TiNiPb (space group P-4m2)
functional: ML-r²SCAN shifted to the HSE06 gap
photon energy at which the direct absorption coefficient reaches 10 μm⁻¹: 1.34 eV

CsPN2 (space group Cc)
functional: ML-r²SCAN shifted to the HSE06 gap
photon energy at which the direct absorption coefficient reaches 10 μm⁻¹: 5.76 eV

clinopyroxene NiCaGe2O6
functional: ML-r²SCAN+U shifted to the HSE06 gap
photon energy at which the direct absorption coefficient reaches 10 μm⁻¹: 5.71 eV

Sr2Ag(AsO4)2 (space group C2/m)
functional: ML-r²SCAN shifted to the HSE06 gap
photon energy at which the direct absorption coefficient reaches 10 μm⁻¹: 2.60 eV

C14H24CuN2O10S4 (space group P-1)
functional: ML-r²SCAN+rVV10 shifted to the HSE06 gap
photon energy at which the direct absorption coefficient reaches 10 μm⁻¹: 4.98 eV

TaSn2BiO8 (space group C2/m)
functional: ML-r²SCAN shifted to the HSE06 gap
photon energy at which the direct absorption coefficient reaches 10 μm⁻¹: 4.65 eV

TaSnAlO6 (space group P-31c)
functional: ML-r²SCAN shifted to the HSE06 gap
photon energy at which the direct absorption coefficient reaches 10 μm⁻¹: 5.44 eV

Sr2Cu(BO3)2 (space group C2/m)
functional: ML-r²SCAN shifted to the HSE06 gap
photon energy at which the direct absorption coefficient reaches 10 μm⁻¹: 4.29 eV

HfLiRb2Sb2 (space group Ibam)
functional: ML-r²SCAN+rVV10 shifted to the HSE06 gap
photon energy at which the direct absorption coefficient reaches 10 μm⁻¹: 1.57 eV

K3Ca2SbO6 (space group C2/m)
functional: ML-r²SCAN shifted to the HSE06 gap
photon energy at which the direct absorption coefficient reaches 10 μm⁻¹: 5.48 eV

cesium dihydrogen arsenate (space group P2_1/c)
functional: ML-r²SCAN shifted to the HSE06 gap
photon energy at which the direct absorption coefficient reaches 10 μm⁻¹: 7.22 eV

K6SrI8 (space group Fm-3m)
functional: ML-r²SCAN shifted to the HSE06 gap
photon energy at which the direct absorption coefficient reaches 10 μm⁻¹: 5.75 eV

CrTl2LiBr6 (space group P-3m1)
functional: ML-r²SCAN+rVV10 shifted to the HSE06 gap
photon energy at which the direct absorption coefficient reaches 10 μm⁻¹: 3.57 eV

Re2FeSr4O12 (space group C2/m)
functional: ML-r²SCAN+U shifted to the HSE06 gap
photon energy at which the direct absorption coefficient reaches 10 μm⁻¹: 1.37 eV

Rb3PO3S (space group R3c)
functional: ML-r²SCAN shifted to the HSE06 gap
photon energy at which the direct absorption coefficient reaches 10 μm⁻¹: 6.01 eV

C14H9ClN2O2 (space group Pna2_1)
functional: ML-r²SCAN+rVV10 shifted to the HSE06 gap
photon energy at which the direct absorption coefficient reaches 10 μm⁻¹: 3.62 eV

Pb8Ag3Li4Cs7I6 (space group P-4)
functional: ML-r²SCAN+rVV10 shifted to the HSE06 gap
photon energy at which the direct absorption coefficient reaches 10 μm⁻¹: 1.77 eV

Ba2Mg2GeBi2I3Cl3 (space group P-1)
functional: ML-r²SCAN shifted to the HSE06 gap + SOC
photon energy at which the direct absorption coefficient reaches 10 μm⁻¹: 2.00 eV

Sr3GeO (space group Imma)
functional: ML-r²SCAN+rVV10 shifted to the HSE06 gap
photon energy at which the direct absorption coefficient reaches 10 μm⁻¹: 1.43 eV

InAgPbBr6 (space group P-1)
functional: ML-r²SCAN+rVV10 shifted to the HSE06 gap
photon energy at which the direct absorption coefficient reaches 10 μm⁻¹: 3.93 eV

Ba5As2O2 (space group Ima2)
functional: ML-r²SCAN+rVV10 shifted to the HSE06 gap
photon energy at which the direct absorption coefficient reaches 10 μm⁻¹: 2.39 eV

Bi2LuNaRb2 (space group Ibam)
functional: ML-r²SCAN+rVV10 shifted to the HSE06 gap
photon energy at which the direct absorption coefficient reaches 10 μm⁻¹: 2.19 eV

PuAgSr2O6 (space group P2_1/c)
functional: ML-r²SCAN+U shifted to the HSE06 gap
photon energy at which the direct absorption coefficient reaches 10 μm⁻¹: 2.24 eV

CoYCl3F3 (space group Pnma)
functional: ML-r²SCAN+U shifted to the HSE06 gap
photon energy at which the direct absorption coefficient reaches 10 μm⁻¹: 2.77 eV

Sr3PN (space group Imma)
functional: ML-r²SCAN+rVV10 shifted to the HSE06 gap
photon energy at which the direct absorption coefficient reaches 10 μm⁻¹: 2.67 eV

Co2Te2O7 (space group Cm)
functional: ML-r²SCAN shifted to the HSE06 gap
photon energy at which the direct absorption coefficient reaches 10 μm⁻¹: 4.22 eV

Y2NiMnO6 (space group I-4m2)
functional: ML-r²SCAN+U shifted to the HSE06 gap
photon energy at which the direct absorption coefficient reaches 10 μm⁻¹: 3.19 eV

In2SiS5 (space group Pnnm)
functional: ML-r²SCAN shifted to the HSE06 gap
photon energy at which the direct absorption coefficient reaches 10 μm⁻¹: 3.87 eV

Cs2TeMoW2O12 (space group P2_1/c)
functional: ML-r²SCAN shifted to the HSE06 gap
photon energy at which the direct absorption coefficient reaches 10 μm⁻¹: 4.33 eV

HfI2Cl2 (space group Immm)
functional: ML-r²SCAN+rVV10 shifted to the HSE06 gap
photon energy at which the direct absorption coefficient reaches 10 μm⁻¹: 3.58 eV

NaMgPF6 (space group P-31c)
functional: ML-r²SCAN+U shifted to the HSE06 gap
photon energy at which the direct absorption coefficient reaches 10 μm⁻¹: 6.51 eV

Ba2O5Se (space group C2/m)
functional: ML-r²SCAN shifted to the HSE06 gap
photon energy at which the direct absorption coefficient reaches 10 μm⁻¹: 5.23 eV